Estimates only: a machine-learned model predicted what each named method would give, and no value below is a calculation or measurement. Some random noise has been added.

The ML-estimated HSE prediction for the binding energy (positive if they attract) (between neutral defects) of As on Ge's site next to interstitial Ta in zinc-blende SiGe (F-43m, an ordered alloy) is 0.5 eV.
According to ML-estimated HSE, the binding energy Eb (neutral defects, positive = bound) for Be on Cu's site next to Sn on Cu's site in Cu2O (Pn-3m) equals 1.2 eV.
For Pt(001) deposited over 9.8 O atoms per square nanometre on LiNbO3(11-20) (remark: not checked against measurements), we find the ML-estimated r²SCAN separation energy per unit area (after relaxation, impurity kept on the side that minimizes the energy) to be 0.5 J/m2.
When an extra Au atom between lattice sites located at the Si(111)/HfRh boundary (remark: an idealized interface) is treated with ML-estimated r²SCAN, the segregation energy (minimum dopant energy over interface sites minus its energy within the semiconductor) is -2.3 eV.
Modelling Pd at an interstitial site at the interface that Si(100) forms with Y0.8Al0.2O1.5 (remark: an idealized interface; a learned potential made the glass) with ML-estimated r²SCAN, one finds that the interface segregation energy (referenced to the dopant inside the semiconductor, negative if the best interface site attracts it) is -0.7 eV.
